Calculated results with some random noise added

Within approximate DFT-HSE06, the (C_N + Ca_Ga) complex in hexagonal gallium mononitride is found to have a binding energy (positive if they attract) (between neutral defects) of 0.14 eV.
Within approximate DFT-HSE06, Be on In's site next to C on P's site in zinc-blende InP (F-43m) is found to have a transition level below conduction band (-1/-2) of 1.32 eV.
Si on Y's site next to interstitial O in cubic Y2O3 (Ia-3) was studied in approximate DFT-HSE06 (remark: the host may rearrange around Si_Y–O_i(+3)), where its binding energy (positive if they attract) (Si_Y(+2) + O_i(+1) → Si_Y–O_i(+3)) equals 0.67 eV.
Within approximate DFT-HSE06, the (Be_Ga + Si_Ga) complex in zincblende gallium monoarsenide is found to have a binding energy (positive if they attract) (Be_Ga(-1) + Si_Ga(+1) → Be_Ga–Si_Ga(0)) of 0.25 eV.
Diffusion of interstitial Ni in cuprite red copper oxide (q = +1, unpaired electrons: 1) was studied in approximate DFT-r2SCAN, where its migration barrier (in all three dimensions) equals 0.65 eV.
Within approximate DFT-HSE06, the (P_Ge + Vac_Ge) complex in zincblende SiGe (ordered alloy) (remark: P_Ge–v_Ge(0) can rearrange into a lower defect; P_Ge–v_Ge can rearrange into a lower defect; v_Ge(-1) can rearrange into a lower defect) is found to have a binding energy (positive if they attract) (P_Ge(+1) + v_Ge(-1) → P_Ge–v_Ge(0)) of 0.29 eV.
Within approximate DFT-HSE06, the (Zr_Sc + Vac_Sc) complex in cubic scandium sesquioxide (Ia-3) (remark: at or just beyond a band edge in HSE06) is found to have a transition level above valence band (-2/-4) of 5.57 eV.
The (Hf_La + Zr_La) complex in A-type lanthanum sesquioxide was studied in approximate DFT-HSE06 (remark: a level of Hf_La–Zr_La(-1) may be missing), where its transition level above valence band (0/-1) equals 5.22 eV.
The (Ca_Zr + Vac_O) complex in baddeleyite (zirconium(IV) oxide) was studied in approximate DFT-HSE06 (remark: the host may rearrange around Ca_Zr(0)), where its binding energy (positive if they attract) (between neutral defects) equals 6.47 eV.
The (B_Si + F_C) complex in 4H-carborundum (P63mc) was studied in approximate DFT-HSE06, where its transition level above valence band (+2/0) equals 1.74 eV.
Within approximate DFT-r2SCAN, diffusion of interstitial Ag in ordered ferroelectric hafnium zirconate (q = +2, unpaired electrons: 1) is found to have a migration barrier (along [1 0 0]) of 1.11 eV.
The (Al_Ge + Vac_O) complex in alpha-quartz germanium(IV) oxide was studied in approximate DFT-HSE06, where its binding energy (positive if they attract) (Al_Ge(-1) + v_O(+1) → Al_Ge–v_O(0)) equals 1.26 eV.
Cl migration by the vacancy mechanism in Y3Al5O12 (Ia-3d) (garnet, on O's site, paired with a vacancy of O, charge +1) was studied in approximate DFT-r2SCAN (remark: At the highest saddle the closed shell isn't the lowest electronic state), where its migration barrier (in all three dimensions) equals 3.68 eV.
Within approximate DFT-HSE06, In on Ge's site next to S on Ge's site in diamond-cubic Ge (Fd-3m) (remark: a level of In_Ge–S_Ge(-1) may be missing) is found to have a binding energy (positive if they attract) (Fermi level at the conduction band's bottom) of 0.69 eV.
Si on Hf's site next to interstitial H in HfO2 (Pca21) was studied in approximate DFT-HSE06, where its binding energy (positive if they attract) (Si_Hf(0) + H_i(+1) → Si_Hf–H_i(+1)) equals 1.34 eV.
Within approximate DFT-HSE06, the (Al_Mg + Vac_Mg) complex in rocksalt magnesium monoxide is found to have a transition level below conduction band (0/-1) of 5.72 eV.